Task: estimate the ML-r2SCAN result for Sr₄Zn₂Cu₄As₆PtRh₃ in P-6m2, #187.
Answer: negative of the ratio of the real to the imaginary part of the permittivity at 633 nm 0.12